| Formula | Space group | Method | C12 [GPa] |
|---|---|---|---|
| NiPd3N | Pm-3m, cubic | ML-r²SCAN | 149 |
| Ca2PtGa6 | P-3m1, trigonal | ML-r²SCAN | 47 |
| NaAc(SeO4)2 | P-1, triclinic | ML-r²SCAN | 35 |
| Y8Ti14Fe6Sn13 | Cmcm, orthorhombic | ML-r²SCAN | 61 |
| HfSc3Ta2Co6 | Pmm2 | ML-r²SCAN | 87 |
| GaTi5Se8 | P3m1 | ML-r²SCAN | 34 |
| Y4LiAl3 | P4/mmm, tetragonal | ML-r²SCAN | 36 |
| Li18H20CuN6O8 | P-1 | ML-r²SCAN+rVV10 | 21 |
| DyMgSn | I4/mmm, tetragonal | ML-r²SCAN | 55 |
| La3Mg2N4 | R-3m, rhombohedral | ML-r²SCAN | 72 |
| SrGa2Cl4F4 | P4_2/m, tetragonal | ML-r²SCAN | 19 |
| Lu4Ti11VBN7 | R3m, rhombohedral | ML-r²SCAN | 87 |
| LaScIr | Pnma | ML-r²SCAN | 65 |
| YZrTiN3 | P3m1, trigonal | ML-r²SCAN | 118 |
| Y3InSe | Pnma | ML-r²SCAN | 47 |
| ScZrBeGa2 | C2/m, monoclinic | ML-r²SCAN | 65 |
| Ca3Mg | P-6m2, hexagonal | ML-r²SCAN+rVV10 | 16 |
| AcCrO4 | I4_1/amd, tetragonal | ML-r²SCAN+U | 37 |
| YPtPdSi2 | I-4m2 | ML-r²SCAN | 83 |
| Mg4Pt5Sn | P4/mmm | ML-r²SCAN | 96 |
| La2GaAl3 | Fmmm | ML-r²SCAN | 32 |
| TiTe2 | P2_1/c, monoclinic | ML-r²SCAN | 18 |
| La4Fe2Ga | R-3m, rhombohedral | ML-r²SCAN | 31 |
| Sr5Al2B3P5O25 | P3_121, trigonal | ML-r²SCAN | 56 |
| LaCrRe3 | Pbcm, orthorhombic | ML-r²SCAN+rVV10 | 134 |
| Ca10Cr6P3Rh3O36 | P-3m1, trigonal | ML-r²SCAN+U | 95 |
| Zr3IrS4 | I4/mmm, tetragonal | ML-r²SCAN+rVV10 | 91 |
| CuGe(BO3)2 | P-1, triclinic | ML-r²SCAN | 137 |
| AlPSe | P2_1/c, monoclinic | ML-r²SCAN | 12 |
| Mg2Zn2Al | P4/mbm | ML-r²SCAN | 43 |
| NaLiMgSiS4 | Pc | ML-r²SCAN | 27 |
| BaSiSb2 | I4/mcm, tetragonal | ML-r²SCAN+rVV10 | 28 |